Formula & Functional & Remark & Result \\
\hline
Th₃N₄(0001)/rhombohedral GeTe(112̄0) heterojunction & ML-r2SCAN+rVV10 with HSE06 band edges & - & Ev(Th₃N₄) - Ev(GeTe) -1.1 eV \\
La₂O₂S(0001)/BP(111)A heterojunction, coincidence cell 2 & ML-r2SCAN+rVV10 with HSE06 band edges & - & Ev(La₂O₂S) - Ev(BP) -2.3 eV \\
SnSe₂(0001)/AlSb(110) heterojunction & ML-r2SCAN+rVV10 with HSE06 band edges & - & Ev(SnSe₂) - Ev(AlSb) -0.6 eV \\
Fmmm Cs2P3(001) on I4mm BaSrTi2O6(110) [perovskite (100)] & ML-r2SCAN+rVV10 with HSE06 band edges & - & Ev(Cs₂P₃) - Ev(BaSrTi₂O₆) 3.2 eV \\
Fm-3m KI(100) on R-3m RbTbS2(10-14) & ML-r2SCAN+rVV10 with HSE06 band edges & 4f levels left out & Ev(KI) - Ev(RbTbS₂) -0.7 eV \\
R-3m B6As(10-11) on Fm-3m LiBr(100) & ML-r2SCAN+rVV10 with HSE06 band edges & - & Ev(B₆As) - Ev(LiBr) 1.6 eV \\
CaZn₂As₂(0001)/GaS(0001) heterojunction & ML-r2SCAN+rVV10 with HSE06 band edges & - & Ev(CaZn₂As₂) - Ev(GaS) 1.9 eV \\
Na₂O(111)/RbLaSe₂(101̄4) heterojunction, coincidence cell 2 & ML-r2SCAN+rVV10 with HSE06 band edges & - & Ev(Na₂O) - Ev(RbLaSe₂) -0.6 eV \\
PtP₂(110)/TiO₂(110) [P4₂/mnm] heterojunction & ML-r2SCAN+rVV10 with HSE06 band edges & - & Ev(PtP₂) - Ev(TiO₂) 2.1 eV \\
Rb₂TeCl₆(110)/SrCN₂(011̄2) heterojunction & ML-r2SCAN+rVV10 with HSE06 band edges & - & Ev(Rb₂TeCl₆) - Ev(SrCN₂) -1.6 eV \\
NaF(100)/MgSe(100) heterojunction & ML-r2SCAN+rVV10 with HSE06 band edges & - & Ev(NaF) - Ev(MgSe) -5.1 eV \\
MgAl₂C₂(0001)/InGaSb₂(100) [zincblende (110)] heterojunction & ML-r2SCAN+rVV10 with HSE06 band edges & - & Ev(MgAl₂C₂) - Ev(InGaSb₂) -0.5 eV \\
YPO₄(100)/GaGeTe(0001) heterojunction & ML-r2SCAN+rVV10 with HSE06 band edges & - & Ev(YPO₄) - Ev(GaGeTe) -4.0 eV \\
Pm-3m Rb3AuO(110) on P-4m2 AlGaAs2(100) [zincblende (110)], fit 2 & ML-r2SCAN+rVV10 with HSE06 band edges & - & Ev(Rb₃AuO) - Ev(AlGaAs₂) 0.8 eV \\
In₄Se₃(100)/TaBO₄(110) heterojunction & ML-r2SCAN+rVV10 with HSE06 band edges & - & Ev(In₄Se₃) - Ev(TaBO₄) 4.2 eV \\
PdF₄(100)/B₆As(101̄1) heterojunction & ML-r2SCAN+rVV10 with HSE06 band edges & - & Ev(PdF₄) - Ev(B₆As) -0.5 eV \\
GeSb₂Te₄(0001)/PbSe(110) heterojunction & ML-r2SCAN+rVV10 with HSE06 band edges & - & Ev(GeSb₂Te₄) - Ev(PbSe) 0.0 eV \\
KBiS₂(101̄1)/SiGe(110) heterojunction & ML-r2SCAN+rVV10 with HSE06 band edges & - & Ev(KBiS₂) - Ev(SiGe) -1.6 eV \\
RuAl₂(001)/rhombohedral LaAlO₃(112̄0) heterojunction & ML-r2SCAN+rVV10 with HSE06 band edges & - & Ev(RuAl₂) - Ev(LaAlO₃) 4.1 eV \\
SrAgP(101̄2)/BaSnO₃(110) heterojunction & ML-r2SCAN+rVV10 with HSE06 band edges & - & Ev(SrAgP) - Ev(BaSnO₃) 3.2 eV \\
BaF₂(111)/orthorhombic BiVO₄(010) heterojunction & ML-r2SCAN+rVV10 with HSE06 band edges & - & Ev(BaF₂) - Ev(BiVO₄) -1.9 eV \\
BeO(101̄0)/LiF(100) heterojunction & ML-r2SCAN+rVV10 with HSE06 band edges & - & Ev(BeO) - Ev(LiF) 2.2 eV \\
TiO₂(101) [I4₁/amd]/tetragonal PbTiO₃(100) heterojunction & ML-r2SCAN+rVV10 with HSE06 band edges & - & Ev(TiO₂) - Ev(PbTiO₃) -1.3 eV \\
Fm-3m KCl(100) on R-3m SrCN2(11-20) & ML-r2SCAN+rVV10 with HSE06 band edges & - & Ev(KCl) - Ev(SrCN₂) -2.4 eV \\
Ar(111)/BaTe(100) heterojunction & ML-r2SCAN+rVV10 with HSE06 band edges & - & Ev(Ar) - Ev(BaTe) -6.5 eV \\
4H SiC(0001)B on Fd-3m ZnGa2O4(111), fit 3 & ML-r2SCAN+rVV10 with HSE06 band edges & - & Ev(SiC) - Ev(ZnGa₂O₄) 3.5 eV \\
ZrS₂(0001)/Co₃O₄(110) heterojunction & ML-r2SCAN+rVV10 with HSE06 band edges & - & Ev(ZrS₂) - Ev(Co₃O₄) 0.5 eV \\
GaF₃(101̄4)/AuBr(001) heterojunction & ML-r2SCAN+rVV10 with HSE06 band edges & - & Ev(GaF₃) - Ev(AuBr) -6.3 eV \\
ZnSe(110)/InAs(110) heterojunction & ML-r2SCAN+rVV10 with HSE06 band edges & - & Ev(ZnSe) - Ev(InAs) -0.8 eV \\
Bi₂OS₂(001)/SiC(110) [F4̄3m] heterojunction & ML-r2SCAN+rVV10 with HSE06 band edges & - & Ev(Bi₂OS₂) - Ev(SiC) 0.4 eV \\
BaSe(100)/InGaO₃(101̄2) heterojunction & ML-r2SCAN+rVV10 with HSE06 band edges & - & Ev(BaSe) - Ev(InGaO₃) 2.6 eV \\
Ca₂GeO₄(100)/CuInS₂(110) heterojunction, coincidence cell 2 & ML-r2SCAN+rVV10 with HSE06 band edges & - & Ev(Ca₂GeO₄) - Ev(CuInS₂) -2.3 eV \\